Values estimated by a neural network (not first-principles results).

When CaBeSn2As4 (space group I-4, no. 82) is calculated with ML-r²SCAN+rVV10 and r²SCAN, the maximum longitudinal g coefficient is 71 mV m/N. We ran ML-r²SCAN and HSE06 on Sm3MnGaTe7 (space group P63, no. 173) and found that its maximum longitudinal g coefficient is 129 mV m/N. We ran ML-r²SCAN+U and HSE06 on ScTaTi3Pd2O12 (space group P1, no. 1) and found that its maximum longitudinal g coefficient is 39 mV m/N. We ran ML-r²SCAN on La2ScInB2S9 (space group R3) and found that its maximum longitudinal g coefficient is 70 mV m/N. We ran ML-r²SCAN and HSE06 on Gd3FeInS7 (space group P63, no. 173) and found that its maximum longitudinal g coefficient is 71 mV m/N. When SrCu2SiSe4 (space group C2) is calculated with ML-r²SCAN+rVV10 and r²SCAN, the maximum longitudinal g coefficient is 121 mV m/N. When Ge3(AsO4)F3 (space group P1) is calculated with ML-r²SCAN, the maximum longitudinal g coefficient is 356 mV m/N. When Bi2WO5(O2) (space group Pca21, no. 29) is calculated with ML-r²SCAN, the maximum longitudinal g coefficient is 49 mV m/N. We ran ML-r²SCAN on Si5Te2Se6 (space group Fdd2, no. 43) and found that its maximum longitudinal g coefficient is 100 mV m/N. When Nb2O5 (space group Cm) is calculated with ML-r²SCAN, the maximum longitudinal g coefficient is 57 mV m/N. We ran ML-r²SCAN and HSE06 on Gd3MnAlS7 (space group P63) and found that its maximum longitudinal g coefficient is 103 mV m/N. We ran ML-r²SCAN and PBEsol+U on BaCaGa4O8 (space group Imm2, no. 44) and found that its maximum longitudinal g coefficient is 100 mV m/N. When SrCaAsAu (space group P-4m2, no. 115) is calculated with ML-r²SCAN+rVV10 and r²SCAN, the maximum longitudinal g coefficient is 9 mV m/N. When CaZr9V2O24 (space group Cm, no. 8) is calculated with ML-r²SCAN+U and HSE06, the maximum longitudinal g coefficient is 61 mV m/N. We ran ML-r²SCAN on AlPaCl8 (space group I-4, no. 82) and found that its maximum longitudinal g coefficient is 147 mV m/N. When MgNi3O4 (space group Ama2) is calculated with ML-PBEsol+U, the maximum longitudinal g coefficient is 5 mV m/N.